{"formula": "rhombohedral LaRu2Ti2", "sg": "#146", "xc": "ML-r²SCAN", "solar absorptivity of the opaque material [%]": 42.1}
{"formula": "tetragonal Na2InYF8", "sg": "#119", "xc": "ML-r2SCAN + SOC", "SOC-corrected r2SCAN band gap [eV]": 6.06}
{"formula": "tetragonal HfCo4Y8", "sg": "#139", "xc": "ML-r²SCAN", "spin polarization ratio at the Fermi level [%]": -2}
{"formula": "hexagonal NaLuW (NaLuW2O8)", "sg": "#182", "xc": "ML-r²SCAN", "net magnetic moment μ [Bohr magnetons per atom]": 0.000}